{"compound": "thallium manganese chloride", "space_group": "Pm-3m, cubic", "system": "migration of the Mn interstitial, ion charge: 2, path: the easiest", "method": "ML-r2SCAN+U+rVV10 on a learned potential's paths", "migration energy [eV]": 1.04}
{"compound": "MoSe2 monolayer in contact with Zr(10-10)", "method": "ML-r2SCAN+rVV10", "work of separation without relaxation [J m⁻²]": 2.26}
{"compound": "BaCaLa2Ni", "space_group": "P4/mmm, tetragonal", "method": "ML-r²SCAN", "Drude plasma frequency [eV]": 2.55}
{"compound": "interface between Cr(110) and MgO(110)", "method": "ML-r2SCAN+rVV10", "remark": "this method failed a lab check", "work of separation W_sep [J m⁻²]": 2.45}
{"compound": "Hf35B45Mo20 glass", "method": "ML-r²SCAN", "remark": "a learned potential made the glass", "formation energy [eV/atom]": -0.37}
{"compound": "Ba3Am2InS9", "space_group": "P-3m1", "method": "ML-r²SCAN", "estimated band gap E_g [eV]": 0.00}
{"compound": "amorphous Ta0.7B0.3O2.2 on a GaN substrate", "method": "ML-r2SCAN with hybrid band edges", "remark": "a learned potential made the glass; this method failed a lab check", "conduction band offset of Ta0.7B0.3O2.2 with respect to GaN [eV]": 1.44}
{"compound": "interface between Ag(111) and SnO2(101)", "method": "ML-r2SCAN+rVV10", "remark": "this method failed a lab check", "work of separation W_sep [J m⁻²]": 1.28}